Estimates for ideal, clean interfaces

* KZnF3(110) with a ZnSnAs2(110) overlayer: surrogate r²SCAN+rVV10 work of separation 0.72 J/m²
* Fm-3m La(111) on Fd-3m ZrMo2(111): surrogate r²SCAN+rVV10 work of separation 3.39 J/m²
* Fd-3m HfW2(111) on P63/m PrBr3(10-10): surrogate r²SCAN+rVV10 (remark: this method failed a lab check: work of separation) work of separation 0.98 J/m²
* Fd-3m YRh2(100) on P42/nmc HfO2(001): surrogate r²SCAN+rVV10 (remark: this method failed a lab check: work of separation) work of separation 2.18 J/m²
* PrPt2(110) with a Cs(110) overlayer: surrogate r²SCAN+rVV10 work of separation 0.96 J/m²
* P-3m1 Hf2N2S(0001) on R-3m GeSb2Te4(0001): surrogate r²SCAN+rVV10 work of separation 0.35 J/m²
* R-3m MoB2(10-14) on Cmcm Pd3S(111): surrogate r²SCAN+rVV10 work of separation 3.25 J/m²
* rhombohedral LaAlO3(10-14) with a LaMg3(110) overlayer: surrogate r²SCAN+rVV10 (remark: this method failed a lab check: work of separation) work of separation 1.76 J/m²
* R-3m Bi2Te2Se(0001) on P-3m1 MgBr2(0001): surrogate r²SCAN+rVV10 work of separation 0.17 J/m²
* Ba3P4(110) with a WO3(001) overlayer: surrogate r²SCAN+rVV10 work of separation 1.02 J/m²
* VC(110)/Fe(110) interface: surrogate r²SCAN+rVV10 (remark: this method has passed no lab check, and failed one on pairs that react) work of separation 5.06 J/m²
* Pm-3m SrHg(100) on Pnma CaSnO3(001): surrogate r²SCAN+rVV10 (remark: this method failed a lab check: work of separation) work of separation 2.33 J/m²